Estimates for ideal, clean interfaces

We ran ML-r2SCAN+rVV10 on YMg(110) deposited on ScB₂(10-11) and found that its work of separation is 2.41 J/m².
We ran ML-r2SCAN+rVV10 on ThTe(100) deposited on CaAg(010) and found that its work of separation is 1.47 J/m².
When Pd₃S(001) deposited on TmTl(111) is calculated with ML-r2SCAN+rVV10, the work of separation is 3.48 J/m².
We ran ML-r2SCAN+rVV10 on P6/mmm YCu5(10-10) on Pm-3m AuZn(110) and found that its work of separation is 2.78 J/m².
We ran ML-r2SCAN+rVV10 on SrPd₂(111) deposited on YCu₅(0001) and found that its work of separation is 2.26 J/m².
We ran ML-r2SCAN+rVV10 on P63/mcm Y5Si3(10-10) on Cmcm ScSi(001) and found that its work of separation is 2.02 J/m².
When Cs(110) deposited on NaI(100) is calculated with ML-r2SCAN+rVV10 (remark: this method failed a lab check: work of separation), the work of separation is 0.25 J/m².
We ran ML-r2SCAN+rVV10 on Pm-3m RbHgF3(110) on P63mc BeO(11-20) and found that its work of separation is 1.15 J/m².
We ran ML-r2SCAN+rVV10 on WC(11-20) deposited on LuS(100) and found that its work of separation is 2.44 J/m².
We ran ML-r2SCAN+rVV10 on HfGe₂(010) deposited on MnPd(101) and found that its work of separation is 2.99 J/m².
We ran ML-r2SCAN+rVV10 on Nb₂C(01−11) with a Ca(001) overlayer (remark: this method has passed no lab check, and failed one on pairs that react) and found that its work of separation is 1.92 J/m².
We ran ML-r2SCAN+rVV10 on Ni(111) deposited on CdCl₂(0001) (remark: this method failed a lab check: work of separation) and found that its work of separation is 0.38 J/m².